About these data: all values are estimated by a machine-learned model of the named method and are neither calculated nor measured. Some random noise has been added.

ML-estimated r2SCAN segregation energy (energy change on moving the dopant from inside the semiconductor to its most stable interface site) for the Cr_i defect at the buried interface of Hf (hcp)-covered Si(110) (remark: an idealized interface): -2.53 eV.
The ML-estimated r2SCAN prediction for the interfacial segregation energy (energy at the preferred interface site, taking the semiconductor interior as zero) of Bi on the Ge sublattice at the plane of contact between Y5Si3 (Mn5Si3 type) and Ge(001) (remark: an idealized interface) is -1.59 eV.
Here the segregation energy per atom (most stable interface position minus a position inside the semiconductor) for substitutional C on the Si site at the Sb/Si(001) interface (remark: an idealized interface) is given by ML-estimated r2SCAN as 0.2 eV.
For the interfacial segregation energy for Au at an interstitial site where PdSn (relaxed from COD 9008938) meets Si(111) (remark: an idealized interface), the ML-estimated r2SCAN value is about -2.70 eV.
For a system consisting of Ni at an interstitial site at the boundary between SiGe(110) and a film of Ir (remark: an idealized interface), the ML-estimated r2SCAN best-site segregation energy (interface minus semiconductor interior) is about -1.4 eV.
Method: ML-estimated r2SCAN; property: best-site segregation energy; structure: the Er3Si5 (AlB2 type with ordered vacancies)/Si(110) heterointerface hosting Be occupying one Si site (remark: an idealized interface); value: -1.9 eV.
Within ML-estimated r2SCAN, the segregation energy (energy change on moving the dopant from inside the semiconductor to its most stable interface site) for a substitutional In atom at the Sc/Si(001) interface (remark: an idealized interface) comes to -1.6 eV.
Note that the ML-estimated r2SCAN segregation energy per atom (most stable interface position minus a position inside the semiconductor) for a single In atom replacing Si at the plane of contact between Pt2Ge (Fe2P type) and Si(001) (remark: an idealized interface) is -2.1 eV.
ML-estimated r2SCAN best-site segregation energy for a single Ge atom replacing Si at the Mo3Ge (A15)/Si(111) interface (remark: an idealized interface): about -0.06 eV.
We consider the Cu interstitial sitting between the ZrRh3 film and the Si(001) surface (remark: an idealized interface), for which the ML-estimated r2SCAN dopant segregation energy (best interface site relative to the semiconductor interior, negative if the interface is preferred) is -1.56 eV.
ML-estimated r2SCAN best-site segregation energy (interface minus semiconductor interior) for an extra Ni atom between lattice sites where Sc3Si5 meets Si(001) (remark: an idealized interface): -2.2 eV.
ML-estimated r2SCAN bulk-to-interface transfer energy (dopant energy at the best interface site minus that in the semiconductor) for an interface between CuAl and Si(111) containing an interstitial Zr atom (remark: an idealized interface): -2.1 eV.
In the ML-estimated r2SCAN description of one H atom in an interstitial position at the boundary between Ge(110) and a film of PtSi (remark: an idealized interface), the segregation energy (dopant energy at the best interface site minus that inside the semiconductor) is -0.71 eV.
When an interstitial C atom at the interface between amorphous Al0.6Nd0.4O1.5 and Si(001) (remark: an idealized interface; a learned potential made the glass) is treated with ML-estimated r2SCAN, the best-site segregation energy (interface minus semiconductor interior) is -2.1 eV.
Going by ML-estimated r2SCAN, the minimum segregation energy (interface minus semiconductor interior, at the most favourable site) for the Ni_i defect at the interface between Na (bcc) and Ge(111) (remark: an idealized interface) should be -0.9 eV.
Estimated segregation energy (best interface site versus semiconductor bulk, negative values favour pile-up) for interstitial B where Zn (hcp) meets Si(001) (remark: an idealized interface) (ML-estimated r2SCAN): -2.6 eV.
Going by ML-estimated r2SCAN, the segregation energy per atom (most stable interface position minus a position inside the semiconductor) for interstitial vanadium placed at the Mo3Ga (relaxed from COD 4003990)-on-Si(111) interface (remark: an idealized interface) should be -2.31 eV.
At the ML-estimated r2SCAN level, the dopant segregation energy for an extra Sc atom between lattice sites at an interface site in the HfMo2 (relaxed from COD 1522747)/SiGe(001) stack (remark: an idealized interface) is -3.23 eV.
